Rough figures, taken from calculations and perturbed at random.

As for the $\mathrm{Ta_{Hf}}$-$\mathrm{Zr_{Hf}}$ complex in HfO$_2$ (Pca2$_1$, #29), the transition level above valence band (+1/0) with approximate r²SCAN comes out at 4.42 eV.
Entry for Al on C's site next to P on C's site in C (Fd-3m): approximate HSE06 transition level above valence band (0/-2) = 6.0 eV.
For the $\mathrm{v_{In}}$-$\mathrm{F_{i}}$ complex in bixbyite In$_2$O$_3$ (Ia$\bar{3}$, #206) (remark: v_In–F_i(0) can rearrange into a lower defect; the host may rearrange around v_In–F_i(0); v_In–F_i(-2) can rearrange into a lower defect; the host may rearrange around v_In–F_i(-2); v_In–F_i can rearrange into a lower defect), the transition level above valence band (0/-2) at the approximate PBE0 level of theory is 2.61 eV.
The approximate r2SCAN (VASP, relaxed, spin orbit: False) functional places the shift of the electron barrier for the indium impurity in a cavity of the amorphous Ti$_{0.50}$Si$_{0.50}$ overlayer at its contact with the silicon substrate (site 1, neighbouring 3 Ti and 7 Si, sample 7) at 0.17 eV.
With exchange and correlation described by approximate r²SCAN, the transition level above valence band (0/-1) for the $\mathrm{Si_{Hf}}$-$\mathrm{Y_{Hf}}$ complex in hafnon (HfSiO$_4$) is 0.78 eV.
This section concerns Ga in place of Al or In at the interface of In0.5Al0.5As on InP(001) (1.43×10¹⁴ per cm²), whose partition energy (inside In0.5Al0.5As less inside InP) in approximate HSE06 is about -0.02 eV.
If you need the segregation energy (from the interior of In0.5Ga0.5P) for interstitial F at the In$_{0.5}$Al$_{0.5}$P/In$_{0.5}$Ga$_{0.5}$P(001) interface (1.55×10¹⁴ atoms/cm²), approximate HSE06 gives -0.64 eV.
Approximate PBE0 transition level above valence band (0/-1) for the $\mathrm{Cu_{Zn}}$-$\mathrm{Li_{Zn}}$ complex in wurtzite ZnO: 1.3 eV.
In approximate r2SCAN+rVV10 with HSE06 band edges, the hole barrier from the lower sheet into the upper associated with the 2D heterostructure Sb$_2$Te$_3$/SnS$_2$ (remark: unreliable, as it has next to no gap; this method failed a lab check: barrier for holes) is -1.8 eV.
The predicted binding energy (positive if they attract) (Ga_Zr(0) + Si_Zr(0) → Ga_Zr–Si_Zr(0)) for the $\mathrm{Ga_{Zr}}$-$\mathrm{Si_{Zr}}$ complex in m-ZrO$_2$, using approximate HSE06, is about 0.69 eV.
For a system consisting of Zn_Al, Zn_Ga or Zn_In at the In$_{0.5}$Al$_{0.5}$As/In$_{0.5}$Ga$_{0.5}$As(001) interface (1.44×10¹⁴ atoms/cm²), the approximate r²SCAN partition energy (inside In0.5Al0.5As less inside In0.5Ga0.5As) is 0.23 eV.
